Estimated by a model fitted to DFT

crystal, method, remark, work of separation [J m-2]
Sr(001) on MgSiN2(100) (β-NaFeO2 structure), ML-r²SCAN+rVV10, this method failed its lab check, 1.6